# Values estimated by a neural network

When Yb$_{6}$SiPoO$_{13}$ (Pm, no. 6) is calculated with ML-DFT-HSE06, the estimated VBM–CBM gap is 3.59 eV.
When AgPuO$_{3}$ (P2$_{1}$/c, no. 14) is calculated with ML-DFT-HSE06, the estimated VBM–CBM gap is 1.98 eV.
We ran ML-DFT-HSE06 on KOH·4H$_{2}$O (P2$_{1}$/c, no. 14) and found that its estimated VBM–CBM gap is 6.62 eV.
We ran ML-DFT-HSE06 on Sc4BiP3 (I4/mmm) and found that its estimated VBM–CBM gap is 0.00 eV.
We ran ML-DFT-HSE06 on Ba$_{3}$AlN$_{3}$ (P6$_{3}$/m, no. 176) and found that its estimated VBM–CBM gap is 1.03 eV.
When ordered Mg$_{0.05}$Zn$_{0.6}$Cd$_{0.35}$Te$_{0.25}$S$_{0.75}$ (P2$_{1}$/m, no. 11) is calculated with ML-DFT-HSE06, the estimated VBM–CBM gap is 2.00 eV.
When Tc$_{2}$BaP$_{4}$ (C2/c, no. 15) is calculated with ML-DFT-HSE06, the estimated VBM–CBM gap is 0.20 eV.
When Cs2RbAl6O10Br (Cm) is calculated with ML-DFT-HSE06, the estimated VBM–CBM gap is 5.65 eV.